Crystal & Symmetry & System & Functional & Remark & Result \\
\hline
ZrInFe3Co2S11 & R3m, no. 160 & - & ML-r2SCAN & - & bulk modulus 78 GPa \\
amorphous Se-Ge-Si-Ga (22 at.% Ge, 14 at.% Si and 10 at.% Ga, balance Se) & - & - & ML-r2SCAN+D3 & a learned potential made the glass & formation energy -0.27 eV/atom \\
amorphous Al42Hf33Zr25 oxynitride with 8% N & - & - & ML-r2SCAN+rVV10 & a learned potential made the glass & formation energy -3.33 eV/atom \\
Ac3Ge2C12(10-11) surface & P-3m1, no. 164 & - & ML-r2SCAN & - & work function 3.16 eV \\
amorphous Al23.3Si17.6O36.6N22.4 & - & - & ML-r2SCAN & a learned potential made the glass & predicted gap with tail states 3.34 eV \\
melt-quenched amorphous SiTiOx (Si:Ti = 87:13) & - & - & ML-r2SCAN & a learned potential made the glass & predicted gap with tail states 4.00 eV \\
amorphous Y0.7Hf0.3O1.65 gate dielectric on GaN & - & - & ML-r2SCAN with hybrid band edges & a learned potential made the glass; this method failed a lab check & electron barrier 1.56 eV \\
CuHo2O2 & I4/mmm & (103) surface & ML-r2SCAN+rVV10 & - & surface energy 1.12 J/m² \\
HfGeSe(010) surface & Immm, no. 71 & - & ML-r2SCAN+rVV10 & - & work function 4.74 eV \\
Fe2Ni2AsPt2N & I4/mmm, no. 139 & Ni diffusion via vacancies, path: the easiest & ML-r2SCAN on a learned potential's paths & - & migration barrier 1.12 eV \\
Sr7Mo4O19 & C2/m & - & ML-r2SCANh & without LO-TO splitting & top optical phonon 889 cm⁻¹ \\
NaLa3Lu9InTe20 & P21/m & - & ML-G0W0 with spin-orbit coupling & - & predicted band gap 1.15 eV \\